Read every value below as a machine-learned estimate of what the stated method would give, not as a calculation or measurement. Some random noise has been added.

System: hexagonal La2O3 containing an interstitial Ru atom and a single F atom replacing O as nearest neighbours; functional: ML-predicted HSE06; binding energy (separated minus paired, all defects neutral): 0.5 eV.
ML-predicted HSE06 puts the neutral-state binding energy for the Zn-on-Al substitution and a vacancy on the Al sublattice side by side in AlAs (F-43m) at 0.7 eV.
ML-predicted HSE06 | a complex of Se at a site normally held by N and Si on the N sublattice at nearest-neighbour separation in wurtzite GaN | pairing energy (isolated neutral defects minus neutral pair, positive if bound) | 1.97 eV
Here the pair stabilization energy (energy saved by combining two neutral defects into a neutral complex) for one Al atom in place of a host Ce atom and an extra Pd atom between lattice sites side by side in CeO2 (Fm-3m) is given by ML-predicted HSE06 as 3.39 eV.
Using ML-predicted HSE06, we find that the binding energy for a vacancy left by a missing As atom adjacent to the S_As substitutional defect in zinc-blende AlAs (remark: all defects neutral) is about 1.3 eV.
Going by ML-predicted HSE06, the pair stabilization energy (energy saved by combining two neutral defects into a neutral complex) for the nearest-neighbour pair of H substituting for C and one Cr atom in an interstitial position in 3C-SiC should be 4.56 eV.
The ML-predicted HSE06 number for the defect-defect binding energy of one vanadium atom adsorbed on the sheet with substitutional Se on the S site as its nearest neighbour in monolayer WS2 (remark: all defects neutral) is 0.2 eV.
The ML-predicted HSE06 value of the pairwise binding energy for the first-neighbour pair formed by interstitial Cl and an interstitial N atom in zinc-blende GaAs (remark: all defects neutral) is 1.7 eV.
For the pair binding energy of As at a site normally held by Si and a single Ta interstitial in adjacent positions in the 3C-SiC lattice (remark: all defects neutral), ML-predicted HSE06 yields 0.66 eV.
For the defect-pair binding energy (all species neutral, positive for attraction) of the nearest-neighbour pair of the Sc interstitial and an extra Zn atom between lattice sites in ZnO, ML-predicted HSE06 yields 0.1 eV.
